Formula & Symmetry & Case & Functional & Remark & Result \\
\hline
KBeLuF6 & P21/m & - & ML-r²SCAN & - & hole effective mass m$_h$* 13.8 m₀ \\
Ti$_8$C$_5$ (01$\bar{1}$2)/SrZn$_2$P$_2$ (10$\bar{1}$1) & - & - & ML-r2SCAN+rVV10 & this method failed a lab check & work per unit area to separate the interface into two free surfaces 1.58 J m⁻² \\
Fm-3m Al(110) on Fm-3m CsF(100) & - & - & ML-r2SCAN+rVV10 with HSE06 band edges & this method failed a lab check & Φ$_{Bn}$ 1.41 eV \\
ZrCu$_4$In$_4$ & I4/m & (110) slab & ML-GGA-PBEsol & - & surface energy σ 0.87 J m⁻² \\
a-Ge$_{19}$S$_{68}$Te$_{13}$ & - & - & ML-r2SCAN+D3 & a learned potential made the glass & estimated band gap E$_g$ excluding band-tail states 1.88 eV \\
Sr$_2$In$_2$O$_5$ & C2/m & $\mathrm{Li_{Sr}}$ defect & ML-HSE & further charges may be stable & (+/0) CTL above the VBM 0.20 eV \\
β-Al0.5In0.25Ga1.25O3/β-AlIn0.25Ga0.75O3 on β-In0.25Ga1.75O3(−201) & - & - & an ML model of a dielectric-dependent hybrid+SOC & this method failed a lab check & ΔE$_v$ (first layer relative to the second layer) 0.21 eV \\
amorphous Si56K39P5 oxide & - & - & ML-r2SCAN+rVV10 & a learned potential made the glass & E 35.3 GPa \\
Ho$_2$MgTe$_4$ & Fd$\bar{3}$m & - & ML-r2SCAN+rVV10 & - & hole effective mass m$_h$* 0.63 m₀ \\
Nb3B2N2 & P63/mmc & - & ML-r²SCAN & - & incompressibility 322 GPa \\
amorphous 88.9GeO$_2$–11.1Al$_2$O$_3$ (mol%) & - & - & ML-r2SCAN with HSE06's shift & a learned potential made the glass; this method failed a lab check & estimated band gap energy by the Tauc method 4.65 eV \\
AcTe3 & Cmcm & (010) surface & ML-vdW-DF-cx & - & E$_{vac}$ − E$_F$ 5.17 eV \\
KBi2CuS4 & Cmc21 & Ba on K's site & ML-HSE & further charges may be stable & (+/0) CTL above the VBM 1.47 eV \\
amorphous Zr65Ta23Ga12 oxide & - & - & ML-r2SCAN+rVV10 & a learned potential made the glass & dens. 6.17 g/cc \\
interface between CoAl and H-terminated diamond (001) & - & - & ML-r2SCAN with HSE06 band edges & this method failed a lab check & Φ$_{Bn}$ 4.87 eV \\
Tl$_3$Au/a-HfO$_2$ interface & - & - & ML-r²SCAN & a learned potential made the glass; this method failed a lab check & effective workfunction Φ$_{eff}$ 3.87 eV \\